Estimates for ideal, clean interfaces

surrogate r²SCAN+rVV10 run on P21/m Nb2Se3(10-1) on P-62m Pt2Ge(10-10) finished: ideal work of separation = 1.08 J/m2
surrogate r²SCAN+rVV10 run on Fd-3m MgCu2(110) on Pm-3m Ni3Si(110) finished: ideal work of separation = 4.3 J/m2
surrogate r²SCAN+rVV10 run on NbRh3(110)/MoSi2(110) interface finished: ideal work of separation = 4.8 J/m2
surrogate r²SCAN+rVV10 run on Zr2Se(110)/Hf3Si2(110) interface finished: ideal work of separation = 3.86 J/m2
surrogate r²SCAN+rVV10 run on AgMg(110) on Ga2O3(11−20) (corundum structure) (remark: this method failed a lab check: a work of adhesion's change between two substrates) finished: ideal work of separation = 1.6 J/m2
surrogate r²SCAN+rVV10 run on FeNi3(110)/hexagonal C(0001) interface finished: ideal work of separation = 0.93 J/m2
surrogate r²SCAN+rVV10 run on TiNiSn(110)/GaSb(110) interface finished: ideal work of separation = 2.48 J/m2
surrogate r²SCAN+rVV10 run on TiAl3(001)/MnPt(110) interface finished: ideal work of separation = 4.57 J/m2